According to ML-DFT (r2SCAN), monoclinic Tl2SiO5 (11-1) in C2/c, no. 15 (from the bulk band edges) has a VBM depth below vacuum of 7.00 eV.

At the ML-DFT (r2SCAN) level, rhombohedral LiHCl2 (11-20) in R-3m, no. 166 (from the bulk band edges) shows a VBM depth below vacuum of 7.89 eV.

According to ML-DFT (r2SCAN), the (01-12) surface of rhombohedral selenium trioxide (SeO3) in R-3c, no. 167 (from the bulk band edges) has a VBM depth below vacuum of 9.79 eV.

At the ML-r²SCAN+rVV10 level, monoclinic Li10Ca3Cd2Sn5S20 (11-1) in C2, no. 5 (from the bulk band edges) shows a VBM depth below vacuum of 6.12 eV.

At the ML-hybrid DFT (HSE06) level, rhombohedral CaCdO2 (10-17) in R-3m, no. 166 (from the bulk band edges) shows a VBM depth below vacuum of 5.39 eV.

At the ML-DFT (r2SCAN) level, orthorhombic AuSc3O6 (101) in Pbca, no. 61 (from the bulk band edges) shows a VBM depth below vacuum of 6.38 eV.

At the ML-hybrid DFT (HSE06) level, tetragonal BaSrCa2Sb2O (112) in I4mm, no. 107 (from the bulk band edges) shows a VBM depth below vacuum of 3.49 eV.

According to ML-hybrid DFT (HSE06), monoclinic K2CdO2 (001) in C2/c, no. 15 (from the bulk band edges) has a VBM depth below vacuum of 3.84 eV.

At the ML-hybrid DFT (HSE06) level, orthorhombic Ba2YInTe5 (010) in Cmc2_1, no. 36 (from the bulk band edges) shows a VBM depth below vacuum of 5.79 eV.

At the ML-hybrid DFT (HSE06) level, the (11-20) surface of rhombohedral RBBF (RbBe2(BO3)F2) in R-3c, no. 167 (from the bulk band edges) shows a VBM depth below vacuum of 9.30 eV.

At the ML-DFT (r2SCAN) level, triclinic ordered Ba0.5Sr0.5Ca2FeP3 (101) in P-1, no. 2 (from the bulk band edges) shows a VBM depth below vacuum of 3.10 eV.

According to ML-hybrid DFT (HSE06), tetragonal ordered ZnSe0.8S0.2 (100) in P4_2/m, no. 84 (from the bulk band edges) has a VBM depth below vacuum of 6.33 eV.

At the ML-DFT (r2SCAN) level, tetragonal Ca2NiSi2O7 (211) in P-42_1m, no. 113 (from the bulk band edges) shows a VBM depth below vacuum of 6.17 eV.

At the ML-DFT (r2SCAN) level, the (21-30) surface of Sn6GeO8 in P63mc (from the bulk band edges) shows a VBM depth below vacuum of 5.38 eV.

According to ML-DFT (r2SCAN), triclinic NaPMoO5 (001) in P-1, no. 2 (from the bulk band edges) has a VBM depth below vacuum of 4.68 eV.

According to ML-hybrid DFT (HSE06), orthorhombic Hf2N2Te (011) in Immm, no. 71 (from the bulk band edges) has a VBM depth below vacuum of 4.93 eV.

According to ML-r²SCAN+rVV10, monoclinic Cs2Ge2S5 (20-1) in C2/c, no. 15 (from the bulk band edges) has a VBM depth below vacuum of 5.26 eV.

At the ML-DFT (r2SCAN) level, tetragonal NaGdO2 (100) in I4_1/amd, no. 141 (from the bulk band edges) shows a VBM depth below vacuum of 4.62 eV.

According to ML-DFT (r2SCAN), orthorhombic CsWAsO6 (010) in Ima2, no. 46 (from the bulk band edges) has a VBM depth below vacuum of 6.76 eV.

At the ML-DFT (r2SCAN) level, the (112) surface of FeSi3As3Pt in I-42m (from the bulk band edges) shows a VBM depth below vacuum of 5.15 eV.

At the ML-DFT (r2SCAN) level, the (111) surface of orthorhombic cuprous oxide (Cu2O) in Cmcm, no. 63 (from the bulk band edges) shows a VBM depth below vacuum of 5.00 eV.

According to ML-DFT (r2SCAN), tetragonal Sr4Zr3O10 (100) in I4/mmm, no. 139 (from the bulk band edges) has a VBM depth below vacuum of 4.69 eV.

At the ML-r²SCAN+rVV10 level, triclinic C2H7NO3S (1-10) in P-1, no. 2 (from the bulk band edges) shows a VBM depth below vacuum of 6.63 eV.

At the ML-hybrid DFT (HSE06) level, rhombohedral TlScZr2Se6 (21-31) in R-3, no. 148 (from the bulk band edges) shows a VBM depth below vacuum of 5.70 eV.